Machine-learning estimates, not calculations

Hf on Ga's site next to S on As's site in zinc-blende GaAs in F-43m was studied in ML-DFT-HSE06, where its binding energy (positive if they attract) (Hf_Ga(+1) + S_As(+1) + 2 e⁻ → Hf_Ga–S_As(0)) equals 0.3 eV.
As on N's site next to Nb on Ga's site in wurtzite GaN in P63mc was studied in estimated DFT-HSE06 (remark: shallow levels aren't counted), where its transition level above valence band (+2/+1) equals 2 eV.
Within estimated DFT-HSE06, B on Hf's site next to Mg on Hf's site in monoclinic HfO2 in P21/c (remark: shallow levels aren't counted) is found to have a transition level below conduction band (-3/-4) of 0.05 eV.
A N interstitial adjacent to a substitutional Fe impurity at the Al site in w-aluminium nitride was studied in surrogate DFT-HSE06 (remark: shallow levels aren't counted), where its transition level below conduction band (-2/-4) equals 0.17 eV.
Hf interstitial migration in diamond-cubic germanium (charge state +1) was studied in ML-DFT-r2SCAN, where its migration barrier equals 2 eV.
Sn migration by the interstitial mechanism in Y3Al5O12 in Ia-3d (garnet, charge +4) was studied in ML-DFT-HSE06, where its migration barrier equals 1.67 eV.
Within surrogate DFT-HSE06, a Be interstitial adjacent to a substitutional As impurity at the B site in c-boron nitride is found to have a binding energy (positive if they attract) (As_B(0) + Be_i(+2) → As_B–Be_i(+2)) of 1.29 eV.
A Cr interstitial adjacent to a substitutional Sc impurity at the Zn site in wurtzite zinc monoxide in P6$_3$mc, #186 was studied in estimated DFT-HSE06, where its binding energy (positive if they attract) (Fermi level at mid-gap) equals -0.64 eV.
A substitutional Hf impurity at the Si site adjacent to a substitutional B impurity at the Si site in α-quartz silicon(IV) oxide in P3$_2$21, #154 was studied in ML-predicted DFT-HSE06 (remark: shallow levels aren't counted), where its transition level above valence band (0/-1) equals 2.1 eV.
A K interstitial adjacent to a substitutional Cd impurity at the Si site in 4H-carborundum was studied in estimated DFT-HSE06, where its binding energy (positive if they attract) (Cd_Si(-2) + K_i(+1) → Cd_Si–K_i(-1)) equals 1.31 eV.
Cd on W's site next to Cl on S's site in 2H-WS2 in P63/mmc was studied in ML-estimated DFT-HSE06, where its binding energy (positive if they attract) (Fermi level at the conduction band's bottom) equals 1.42 eV.
A substitutional S impurity at the O site adjacent to a substitutional Mo impurity at the In site in bixbyite indium sesquioxide was studied in ML-estimated DFT-HSE06, where its binding energy (positive if they attract) (Mo_In(+3) + S_O(0) → Mo_In–S_O(+3)) equals 0.06 eV.
Within estimated DFT-HSE06, Fe interstitial migration in β-trisilicon tetranitride (charge state +2) is found to have a migration barrier of 0.41 eV.
Within estimated DFT-HSE06, a Zn-on-O antisite adjacent to a Zn-on-Ga antisite in InGaZnO$_4$ (indium gallium zinc oxide) in P2/m, #10 (ordered mixed crystal) is found to have a binding energy (positive if they attract) (Zn_Ga(-1) + Zn_O(+2) → Zn_Ga–Zn_O(+1)) of 1.61 eV.
Within estimated DFT-HSE06, a substitutional Zr impurity at the La site adjacent to a substitutional F impurity at the O site in rhombohedral lanthanum aluminum oxide in R$\bar{3}$c, #167 is found to have a binding energy (positive if they attract) (F_O(+1) + Zr_La(0) → F_O–Zr_La(+1)) of 0.15 eV.
A substitutional S impurity at the O site adjacent to a substitutional P impurity at the O site in MgO (magnesium monoxide) in Fm$\bar{3}$m, #225 was studied in surrogate DFT-HSE06 (remark: shallow levels aren't counted), where its transition level above valence band (0/-1) equals 3.12 eV.